Approximate values from a learned model for real and hypothetical materials (not calculations)

crystal, space group, system, theory, result
IrPSe, "P2₁/c, monoclinic", at 300 K, ML-r2SCAN+rVV10, isotopically pure lattice thermal conductivity 41 W/(m K)
MgMoTaO₆, "P4₂nm, tetragonal", at 300 K, ML-r2SCAN, isotopically pure lattice thermal conductivity 6 W/(m K)
Ag2MgSnS4, P42/mcm, at 300 K, ML-r2SCAN, isotopically pure lattice thermal conductivity 0.9 W/(m K)
SnBi₂Te₄, "R3̄m, rhombohedral", temperature: 300, ML-r2SCAN+rVV10, mean lattice thermal conductivity with one isotope of each element at 300 K by the Boltzmann equation in r2SCAN 1.3 W/(m K)
Cs₃La₃CeS₈, "Cm, monoclinic", at 300 K, ML-r2SCAN+rVV10, isotopically pure lattice thermal conductivity 1.6 W/(m K)
BaCdPF, "P4/nmm, tetragonal", at 300 K, ML-r2SCAN, isotopically pure lattice thermal conductivity 4 W/(m K)
SrZn(SeO4)2, R-3, at 300 K, ML-r2SCAN, isotopically pure lattice thermal conductivity 1.4 W/(m K)
KNbO₂, "R3m, rhombohedral", at 300 K, ML-r2SCAN, isotopically pure lattice thermal conductivity 30 W/(m K)
BaCaCeThAs₄, "Imma, orthorhombic", temperature: 300, ML-r2SCAN+rVV10, mean lattice thermal conductivity with one isotope of each element at 300 K by the Boltzmann equation in r2SCAN 5 W/(m K)
Li₂Sc₂HfS₆, "C2/m, monoclinic", at 300 K, ML-r2SCAN+rVV10, isotopically pure lattice thermal conductivity 3.0 W/(m K)
Na₂Cr₂HfS₆, "C2/m, monoclinic", at 300 K, ML-r2SCAN+rVV10, isotopically pure lattice thermal conductivity 4 W/(m K)
PrTh₇Sb₇TeRh₈, "P1̄, triclinic", temperature: 300, ML-r2SCAN+rVV10, mean lattice thermal conductivity with one isotope of each element at 300 K by the Boltzmann equation in r2SCAN 2.1 W/(m K)
ZnInAlP₂Se, "Cm, monoclinic", temperature: 300, ML-r2SCAN, mean lattice thermal conductivity with one isotope of each element at 300 K by the Boltzmann equation in r2SCAN 15 W/(m K)
Li₂Mg₃NpS₆, "C2/m, monoclinic", -, ML-r2SCAN, mean lattice thermal conductivity with one isotope of each element at 300 K by the Boltzmann equation in r2SCAN 2.8 W/(m K)
LaGd₇Cu₇O₁₅, "P2, monoclinic", at 300 K, ML-r2SCAN, isotopically pure lattice thermal conductivity 5 W/(m K)
LaIr₄Ge₃P₉, "R3, rhombohedral", temperature: 300, ML-r2SCAN, mean lattice thermal conductivity with one isotope of each element at 300 K by the Boltzmann equation in r2SCAN 16 W/(m K)
Mg₂ZnP₂, "Ibca, orthorhombic", -, ML-r2SCAN+rVV10, mean lattice thermal conductivity with one isotope of each element at 300 K by the Boltzmann equation in r2SCAN 2.7 W/(m K)
BaPr₂In₅CuSe₁₂, "I4₁/a, tetragonal", -, ML-r2SCAN, mean lattice thermal conductivity with one isotope of each element at 300 K by the Boltzmann equation in r2SCAN 0.5 W/(m K)
SrSeO₄ (strontium selenate), "Pnma, orthorhombic", at 300 K, ML-r2SCAN, isotopically pure lattice thermal conductivity 1.2 W/(m K)
LiAl₂InSe₄, "R3, rhombohedral", at 300 K, ML-r2SCAN, isotopically pure lattice thermal conductivity 2.0 W/(m K)
CsPrZnSe3, Cmcm, at 300 K, ML-r2SCAN+rVV10, isotopically pure lattice thermal conductivity 1.2 W/(m K)
Rb4Ni3F10, I4/mmm, at 300 K, ML-r2SCAN+U, isotopically pure lattice thermal conductivity 2.7 W/(m K)
Cd₃BeS₄, "Pmn2₁, orthorhombic", at 300 K, ML-r2SCAN, isotopically pure lattice thermal conductivity 6 W/(m K)
AgAlOS, "Cc, monoclinic", -, ML-r2SCAN+rVV10, mean lattice thermal conductivity with one isotope of each element at 300 K by the Boltzmann equation in r2SCAN 1.2 W/(m K)